Surrogate-model predictions

## MoN (11-20)/ZrTe3 (001)
ML-estimated r2SCAN+rVV10 results
work of separation: 1.43 J/m²

## Li2O (111)/cubic GeTe (111)
ML-estimated r2SCAN+rVV10 results
work of separation: 0.31 J/m²

## CuTe (001)/SrF2 (110)
ML-estimated r2SCAN+rVV10 results
remark: this method failed a lab check: work of separation
work of separation: 0.24 J/m²

## K (110) deposited on ZrC (001)
ML-estimated r2SCAN+rVV10 results
remark: this method has passed no lab check, and failed one on pairs that react
work of separation: 0.59 J/m²